The following values are all machine-learning estimates of the named functional's results, rather than calculations or measurements. Some random noise has been added.

System: Nb (110)/ZrO$_{2}$ (100) (polar orthorhombic hafnia structure) with F at a coverage of 0.60 ML between film and substrate (remark: this method failed a lab check: a work of adhesion's change between two substrates); functional: ML-predicted r²SCAN+rVV10; relaxed separation energy per unit area: 1.8 J/m2.
System: Cu (111) on RuO$_{2}$ (110) (rutile type) with 2.6e14 Si atoms per square centimetre between them (remark: this method has passed no lab check, and failed one on pairs that react); functional: ML-predicted r²SCAN+rVV10; separation energy per unit area (after relaxation, impurity kept on the side that minimizes the energy): 2.2 J/m2.
The table lists the ML-predicted r²SCAN interfacial work of separation for Ta (110) in contact with BaO-terminated BaTiO$_{3}$ (001) (cubic perovskite type) across an interface containing N at a dose of 1.1e15 cm^-2 (remark: not checked against measurements) as about 1.0 J/m2.
Q: What is the ML-predicted r²SCAN interfacial work of separation (both surfaces relaxed, impurity retained by the one that binds it more strongly) for a film of W (110) on YAlO$_{3}$ (010) (orthorhombic perovskite type) with 12.8 atoms of C per square nanometre at the interface (remark: not checked against measurements)? A: 1.4 J/m2.
Result for a layer of Au (111) on a substrate of Re-terminated ReB$_{2}$ (0001) (rhenium diboride type) with 7.9e14 N atoms per square centimetre sandwiched between them (remark: this method has passed no lab check, and failed one on pairs that react), ML-predicted r²SCAN+rVV10 level, relaxed work of separation (cost per unit area of detaching the film, with the impurity on the more favourable face): 1.18 J/m2.
